Estimates for ideal, clean interfaces

P63/mcm Zr5Al3C(0001) on Fm-3m Pt(100) by estimated r²SCAN+rVV10 => interfacial work of separation 5.6 J/m2
Ti3SiC2(0001)/NdAlO3(10-11) interface by estimated r²SCAN+rVV10 (remark: this method failed a lab check: work of separation) => interfacial work of separation 2.16 J/m2
Re(0001) in contact with BaO-terminated BaZrO3(001) (cubic perovskite structure) by estimated r²SCAN+rVV10 (remark: this method failed a lab check: a work of adhesion's change between two substrates) => interfacial work of separation 0.82 J/m2
Cu(100)/Fe4N(111) interface by estimated r²SCAN+rVV10 => interfacial work of separation 3.47 J/m2
Fe(110) in contact with Mo2N(001) (anti-anatase structure) by estimated r²SCAN+rVV10 (remark: this method has passed no lab check, and failed one on pairs that react) => interfacial work of separation 3.96 J/m2
SrSiO3(10-1)/CaAgAs(10-10) interface by estimated r²SCAN+rVV10 => interfacial work of separation 0.89 J/m2
ZrTe2(0001)/SrMg(111) interface by estimated r²SCAN+rVV10 => interfacial work of separation 1.23 J/m2
IrO2(100)/HfS2(0001) interface by estimated r²SCAN+rVV10 (remark: this method failed a lab check: work of separation) => interfacial work of separation 0.99 J/m2
P21/m HfTe3(001) on I4/mmm Rb2HgO2(101) by estimated r²SCAN+rVV10 (remark: this method failed a lab check: work of separation) => interfacial work of separation 0.26 J/m2
Mg3P2(110)/RbGeI3(110) interface by estimated r²SCAN+rVV10 => interfacial work of separation 0.67 J/m2
Ag2F(10-10)/Nb2C(100) interface by estimated r²SCAN+rVV10 => interfacial work of separation 3.27 J/m2
Fm-3m LaMg3(111) on Fm-3m ScSe(100) by estimated r²SCAN+rVV10 => interfacial work of separation 0.98 J/m2
NiSb2(010)/MgO(100) interface by estimated r²SCAN+rVV10 (remark: this method failed a lab check: work of separation) => interfacial work of separation 0.43 J/m2
I4/mmm In(001) on P213 FeSi(100) by estimated r²SCAN+rVV10 (remark: this method failed a lab check: work of separation) => interfacial work of separation 2.25 J/m2
I-42d ZnGeP2(100) on Pca21 CoAsS(100) by estimated r²SCAN+rVV10 => interfacial work of separation 1.19 J/m2
LaSe(100)/Ca4P2O(001) interface by estimated r²SCAN+rVV10 (remark: this method failed a lab check: work of separation) => interfacial work of separation 1.46 J/m2
K2PdCl6(111)/Tl2PtCl6(111) interface by estimated r²SCAN+rVV10 => interfacial work of separation 0.33 J/m2
V8N(100)/tetragonal GeO2(100) interface by estimated r²SCAN+rVV10 (remark: this method failed a lab check: work of separation) => interfacial work of separation 5.12 J/m2
Cu3VSe4(110)/hexagonal MoS2(0001) interface by estimated r²SCAN+rVV10 => interfacial work of separation 0.44 J/m2
V3Si(110)/CsCl(110) interface by estimated r²SCAN+rVV10 (remark: this method failed a lab check: work of separation) => interfacial work of separation 0.75 J/m2
P21/m HfTe3(001) on R-3m LiRhO2(10-14) by estimated r²SCAN+rVV10 (remark: this method failed a lab check: work of separation) => interfacial work of separation 1.17 J/m2
LaBi(100)/Ti2AlN(10-10) interface by estimated r²SCAN+rVV10 => interfacial work of separation 1.15 J/m2
Ca(001) in contact with HfSiO4(100) (zircon structure) by estimated r²SCAN+rVV10 (remark: this method failed a lab check: a work of adhesion's change between two substrates) => interfacial work of separation 1.26 J/m2
NiGe(101)/GaGeTe(0001) interface by estimated r²SCAN+rVV10 (remark: this method failed a lab check: work of separation) => interfacial work of separation 0.77 J/m2
DyH2(111)/KErS2(10-14) interface by estimated r²SCAN+rVV10 (remark: this method failed a lab check: work of separation) => interfacial work of separation 0.95 J/m2
P-3m1 PtTe2(0001) on P4/nmm LiOH(001) by estimated r²SCAN+rVV10 (remark: this method failed a lab check: work of separation) => interfacial work of separation 0.24 J/m2
Pb(001) in contact with TiAl-terminated Ti3AlN(001) (antiperovskite structure) by estimated r²SCAN+rVV10 (remark: this method has passed no lab check, and failed one on pairs that react) => interfacial work of separation 1.51 J/m2
Zr3Al3C5(0001)/Ba2ZrS4(110) interface by estimated r²SCAN+rVV10 (remark: this method failed a lab check: work of separation) => interfacial work of separation 1.42 J/m2
C2/m Nb2Se(001) on C2/m TiO(201) by estimated r²SCAN+rVV10 => interfacial work of separation 1.68 J/m2
PtSi(100)/CaGeN2(110) interface by estimated r²SCAN+rVV10 (remark: this method failed a lab check: work of separation) => interfacial work of separation 2.56 J/m2
Ca(111) in contact with Si-terminated Mo3Si(110) (A15 structure) by estimated r²SCAN+rVV10 (remark: this method has passed no lab check, and failed one on pairs that react) => interfacial work of separation 2.41 J/m2
LaPd3(100)/KF(100) interface by estimated r²SCAN+rVV10 (remark: this method failed a lab check: work of separation) => interfacial work of separation 0.49 J/m2